Estimated by a model fitted to DFT

MnPt(001) (P4/mmm)/Cu3TaS4(100) (P-43m) junction / ML-r²SCAN+rVV10 (remark: this method failed a lab check: work of separation) / work of separation: 1.7 J/m²
TiN(100) (Fm-3m)/CaCl2(010) (Pnnm) junction / ML-r²SCAN+rVV10 (remark: this method failed a lab check: work of separation) / work of separation: 0.3 J/m²
P6/mmm TaB2(10-12) on Cmcm YGe3(010) / ML-r²SCAN+rVV10 / work of separation: 3.3 J/m²
HfB12(110) (Fm-3m)/AlTi4N3(0001) (P63/mmc) junction / ML-r²SCAN+rVV10 / work of separation: 5.6 J/m²
Fe(100) (Im-3m)/GaP(100) (F-43m) junction / ML-r²SCAN+rVV10 (remark: this method failed a lab check: work of separation) / work of separation: 2.9 J/m²
Cu(110) (Fm-3m)/AlF3(01-12) (R-3c) junction / ML-r²SCAN+rVV10 (remark: this method failed a lab check: work of separation) / work of separation: 0.4 J/m²
Ag2O3(010) (Fdd2)/B6O(01-12) (R-3m) junction / ML-r²SCAN+rVV10 / work of separation: 5.1 J/m²
BaMg2Sb2(0001) (P-3m1)/CaZn2As2(10-11) (P-3m1) junction / ML-r²SCAN+rVV10 / work of separation: 0.8 J/m²
ZrGe2(021) (Cmcm)/InGaZnO4(11-20) (R3m) junction / ML-r²SCAN+rVV10 (remark: this method failed a lab check: work of separation) / work of separation: 1.1 J/m²
In(101) (I4/mmm)/Sr3As4(010) (Fdd2) junction / ML-r²SCAN+rVV10 (remark: this method failed a lab check: work of separation) / work of separation: 0.7 J/m²
Ti(10-11) (P63/mmc)/CoAl(100) (Pm-3m) junction / ML-r²SCAN+rVV10 / work of separation: 6.6 J/m²
V3B2(201) (P4/mbm)/Al2TiO5(010) (Cmcm) junction / ML-r²SCAN+rVV10 (remark: this method failed a lab check: work of separation) / work of separation: 1.8 J/m²
NbAs(001) (I41md)/ZrRu(100) (Pm-3m) junction / ML-r²SCAN+rVV10 / work of separation: 4.7 J/m²
Fd-3m LaRh2(111) on Fm-3m Pt(100) / ML-r²SCAN+rVV10 / work of separation: 3.9 J/m²
HfN(100) (Fm-3m)/MnGa(001) (P4/mmm) junction / ML-r²SCAN+rVV10 / work of separation: 2.6 J/m²
Zr(10-11) (P63/mmc)/Ni3P(100) (I-4) junction / ML-r²SCAN+rVV10 / work of separation: 4.6 J/m²
BiInO3(010) (Pna21)/Cu2O(110) (Pn-3m) junction / ML-r²SCAN+rVV10 / work of separation: 1.5 J/m²
HfGe2(001) (Cmcm)/RuAl(111) (Pm-3m) junction / ML-r²SCAN+rVV10 / work of separation: 4.1 J/m²
Fm-3m CeO2(110) on Pnma CaTiO3(100) / ML-r²SCAN+rVV10 / work of separation: 1.2 J/m²
CoSi2(110) (Fm-3m)/CuAl(10-1) (C2/m) junction / ML-r²SCAN+rVV10 / work of separation: 2.6 J/m²
RbTbSe2(10-14) (R-3m)/AgInTe2(110) (I-42d) junction / ML-r²SCAN+rVV10 / work of separation: 0.4 J/m²
Pa-3 PdAs2(100) on I4/mmm Y2BiO2(001) / ML-r²SCAN+rVV10 / work of separation: 2.7 J/m²
Ag3Sn(001) (Pmmn)/Cu2MgSiS4(110) (Pmn21) junction / ML-r²SCAN+rVV10 (remark: this method failed a lab check: work of separation) / work of separation: 0.5 J/m²
NbPd3(101) (I4/mmm)/NdCd(111) (Pm-3m) junction / ML-r²SCAN+rVV10 / work of separation: 3.4 J/m²